# ML estimates for materials that may not exist (not calculations)

an ML model of a dielectric-dependent hybrid+SOC gives the BaHf0.25Ti0.75O3/Sr0.5Pb0.5Sn0.75Ge0.25O3 heterojunction, pseudomorphic on CaSnO3(001) (remark: this method failed a lab check) a VBM of BaHf0.25Ti0.75O3 relative to Sr0.5Pb0.5Sn0.75Ge0.25O3 of -0.59 eV.

ML-r2SCAN gives rhodium containing dissolved boron at 500 kelvin a grain boundary segregation free energy of -1.21 eV.

ML-r2SCAN+rVV10 gives ZnIn2Te2S2 in C2, no. 5 a bulk modulus B of 36.3 GPa.

ML-r2SCAN+rVV10 with HSE06 band edges predicts that I41/amd TiO2(112) on R3m GeTe(11-20) has a VBM of TiO2 relative to GeTe of -3.52 eV.

ML-r2SCAN+U predicts that LiMn(SO4)F in P-1 has an estimated energy band gap of 4.85 eV.

ML-r2SCAN+rVV10 gives a neutral V_Se center in ordered Bi2Se2.25Te0.75 in P-1, no. 2 (in the selenium-rich limit) a formation enthalpy of 1.82 eV.

ML-r2SCAN on a learned potential's paths gives migration of the Mg vacancy in Mg (magnesium) in Im-3m, no. 229 (path: the easiest) a barrier height for migration of 0.33 eV.

ML-r2SCAN gives CaNd5Mg3MnCo7 in P4/mmm, no. 123 (remark: 4f levels left out) an estimated energy band gap of 0.00 eV.

ML-r2SCAN gives La5Ir2Ag2 in Cmce, no. 64 a shear modulus of 12.5 GPa.

ML-r2SCAN gives Ba4Zr2Zn3Cu2 in C2/m a bulk modulus B of 25.6 GPa.

ML-r2SCAN+rVV10 predicts that SnBi4As4Se in I4, no. 79 has an E_form of -0.09 eV/atom.

ML-r2SCAN gives the largely disordered Ta3Sr/a-SiO2 interface (remark: a learned potential made the glass; this method failed a lab check) an effective work function of 3.00 eV.

ML-r2SCAN+rVV10 gives Na4Au2BiSb in P21/c a mh* of 0.43 mₑ.

ML-r2SCAN+rVV10 gives Sn0.51Te0.49 glass (remark: a learned potential made the glass) an elastic modulus (E) of 27.4 GPa.

ML-r2SCAN with HSE06 band edges gives a N_O center in Ca4P6O19 in P-1, no. 2 (remark: further charges may be stable) an acceptor ionization energy (0/-1) of 1.99 eV.

ML-HSE06+SOC predicts that the InAsP (P fraction 0.6875)/Cd0.25Mg0.75S0.4375Se0.5625 heterojunction, pseudomorphic on InP(001) (remark: this method failed a lab check) has a CBM of Cd0.25Mg0.75S0.4375Se0.5625 relative to InAs0.3125P0.6875 of 0.65 eV.